Estimates, from a fitted model

Columns: ML-estimated band gap E_g [electron volts]; ML-estimated heat conductivity [W/(cm K)]; ML-estimated Young's modulus [GPa]; ML-estimated point of fusion [kelvin]; ML-estimated Debye temperature [K]
CeScO2.94S0.06: 3.14 0.0360 200 2500 494
DyCsH0.4C2SO9Cl1.6: 6.24 0.0133 31 840 247
Ca6Al2Sn3N2O16: 3.93 0.0215 170 1800 522
Sr2La4Sc2Te3Se8: 1.34 0.0097 68 1700 220
Ba6In2Hf4S17: 2.04 0.0087 80 1700 263
K2Er2Cu2Se5: 1.89 0.0122 56 1300 212
Cs2LiLu0.95Hf0.05Cl6 (Fm-3m): 7.43 0.0077 30 1000 189
LiScSe2 (R-3m): 2.20 0.0266 76 1600 303
Cd0.01In0.99S0.02As0.98: 0.52 0.117 68 1100 239
Ba4Sb3Se8Cl: 1.48 0.0056 43 1200 185
Ba7NbRhSe3O20: 2.37 0.0125 74 1500 295
Sn0.6Mn0.4O: 1.98 0.0245 69 1200 295
Ca4SmLa3O10: 5.21 0.0138 150 2200 421
KV3H4C3O4: 1.75 0.0330 90 1100 452
SCdSb: 1.17 0.0154 45 1000 187
Ba1.5Tl0.5NaCu3S5: 0.83 0.0064 55 1100 248
K2YLiSe3: 2.73 0.0125 39 1200 221
NaBeH3: 5.37 0.054 51 670 587
HfWO5: 3.65 0.0351 150 1800 354
Mn1.92Cu0.08TeO: 1.66 0.0235 58 1400 215
Ba0.5Hg1.5H3Br: 3.23 0.0075 24 500 138
AgGe4P3 (Ima2): 0.99 0.0196 80 870 317
SnH5CI1.69Br1.31N2: 1.85 0.0107 14 520 150
Y2GeO1.15S3.85: 2.69 0.0185 90 1500 329
In2Na2Se6Si: 2.64 0.0094 28 970 176
Li3Tb0.7Dy0.3Sb2: 0.51 0.0171 78 1400 295
Ba2SmTaN0.36O5.64: 3.61 0.0181 180 2400 378
Cs6K2TiCuS7: 2.25 0.00479 23 1100 161
SrRh4In2Ge4: 0.42 0.054 150 1400 294
La0.93Pr0.07H3: 1.93 0.0345 100 1300 386
Ti0.02Rh0.98BrF: 1.52 0.0279 38 820 185
Ba3Bi0.3In0.7S4Cl: 2.83 0.0062 53 1500 217